Estimated by a model fitted to DFT

{"compound": "LaCu2(0001) (P6/mmm) on boron nitride (0001) (P6_3/mmc)", "method": "ML-predicted r2SCAN+rVV10", "remark": "this method failed a lab check: work of separation", "work of separation (WoS) [J/m^2]": 0.46}
{"compound": "titanium nitride (100) (Fm-3m) on cobalt(II) fluoride (110) (P4_2/mnm)", "method": "ML-predicted r2SCAN+rVV10", "remark": "this method failed a lab check: work of separation", "work of separation (WoS) [J/m^2]": 1.35}
{"compound": "Zr2Ni(211) (I4/mcm) on chromium monoboride (010) (Cmcm)", "method": "ML-predicted r2SCAN+rVV10", "work of separation (WoS) [J/m^2]": 5.14}
{"compound": "lead fluoride (110) with a Pt3Sn(111) overlayer", "method": "ML-predicted r2SCAN+rVV10", "remark": "this method failed a lab check: a work of adhesion's change between two substrates", "interfacial cleavage energy [J/m^2]": 0.62}